compound & space group & method & static permittivity \\
\hline
CN2Na2 & Ima2, #46 & ML-r²SCAN & 5.54 \\
CsCuSe3U & P-1, #2 & ML-r²SCAN and r²SCAN+rVV10 & 11.7 \\
Ba3Ta2Cr2CoO12 & P21/c & ML-r²SCAN+U and HSE06 & 26.1 \\
Sr2CaP2 & Cmc21 & ML-r²SCAN and r²SCAN+rVV10 & 14.0 \\
AlAsSeZn & Pmn21, #31 & ML-r²SCAN and r²SCAN+rVV10 & 10.0 \\
O25Rb2Ti12 & P1, #1 & ML-HSE & 31.2 \\
GdN & P63mc & ML-r²SCAN+rVV10 & 16.2 \\
Zn2MnTaO6 & P1 & ML-r²SCAN+U and HSE06 & 27.3 \\
SSe2Zn3 & P-1, #2 & ML-r²SCANh & 9.1 \\
La3ONTe2 & C2/m & ML-r²SCAN & 20.2 \\
BrCsHO2P & R-3, #148 & ML-r²SCAN & 5.05 \\
BiTe2 & C2/m, #12 & ML-r²SCAN and r²SCAN+rVV10 & 60.9 \\
Mo7O26Sb2 & P321, #150 & ML-r²SCAN+U & 17.8 \\
K3NdO8P2 & P21/m, #11 & ML-r²SCAN and HSE06 & 9.0 \\
BiFeO6S & P1, #1 & ML-r²SCAN+U and HSE06 & 22.3 \\
Se3SnZr & Pbam, #55 & ML-HSE & 34.5 \\